These calculated values have been blurred a little, so none is exact.

Going by approximate DFT (r2SCAN), the bulk-to-interface segregation energy ΔE_seg (Si0.5Ge0.5 bulk reference) for boron replacing germanium or silicon at the interface of Si0.5Ge0.5 grown on (001)-oriented germanium (2D concentration of 1.55×10¹⁴ atoms per cm²) (remark: the alloy is an ordered stand-in) should be -0.1 eV.
What does approximate DFT (r2SCAN) give for the association energy (energy released on pairing) for As(N)^{+1} + Sc(Ga)^{0} -> (As(N)-Sc(Ga))^{+1} of As on N's site next to Sc on Ga's site in wurtzite GaN (P63mc)? about -0.05 eV.
In the approximate DFT (r2SCAN) description of aluminum occupying the silicon site at the interface of GaP grown on (001)-oriented silicon (2D concentration of 1.69×10¹⁴ atoms per cm²), the dopant segregation energy (interface minus Si bulk) is -1.01 eV.
With approximate r²SCAN (VASP, on a learned potential's structure, coarse mesh), the GB segregation energy E_seg per defect for the Rh Σ3(111) GB with interstitial S at site 1 is about -0.3 eV.
Modelling N on O's site next to Nb on Sn's site in rutile SnO2 (P42/mnm) with approximate DFT (r2SCAN), one finds that the metastable double donor level (+2/+1) above Ev is -0.25 eV.
What does approximate DFT (r2SCAN) give for the work of adhesion Wad for rigid separation of Ni3Ca on top of Al2O3 (remark: a learned potential made the glass)? 2.49 J m-2.
The energy barrier for migration within the (0 0 1) plane for Zr interstitial migration in wurtzite BeO (#186, q=+2) (remark: If the spin changes on the way, to 2 unpaired electrons, the barrier in r2SCAN could be as low as 1.98 eV), according to approximate DFT (r2SCAN), is 2.51 eV.
Checked the approximate DFT (r2SCAN) highest saddle-point energy for solute jumps for Nb migration by the vacancy mechanism in Rh (Fm-3m, fcc, on Rh's site, paired with a vacancy of Rh) and got 1.62 eV.
The approximate hybrid DFT (HSE06) prediction for the association energy (energy released on pairing) for neutral defects of In(Ge)–Si(Ge) in alpha-Ge is about -0.60 eV.
Q: What is the approximate HSE06 with spin–orbit coupling E_seg (bulk → site) for Se for Si in the film (site 1, with 3 Ge and 1 Si as neighbours) at a contact of amorphous Ti0.50(Si,Ge)0.50 on Si0.5Ge0.5, wide sample 6? A: about -1.87 eV.
The approximate DFT (r2SCAN) number for the GB segregation energy E_seg per defect of a (10-11) grain boundary in Ru with B in hole 1 and B in hole 3 is -0.9 eV.
For C(Al)–Zr(Al) in alpha-Al2O3 (#167) (remark: C_Al–Zr_Al(0) has rearranged away from the named sites; C_Al–Zr_Al(-2) has rearranged away from the named sites; the host may rearrange around C_Al–Zr_Al(-2)), the transition level (0/-2) above Ev expected from approximate hybrid DFT (HSE06) is about 6.23 eV.
Within approximate DFT (r2SCAN), the migration barrier in all three dimensions for vacancy-assisted diffusion of substitutional Ti on Ni sites in fcc Ni (#225) comes to 1.42 eV.
For V(O)–V(Ti) in rutile TiO2 (#136) (remark: sensitive to the host's soft mode; the host may rearrange around v_O–v_Ti(0)), the metastable acceptor level (0/-1) above Ev at the approximate DFT (r2SCAN) level of theory is 0.64 eV.
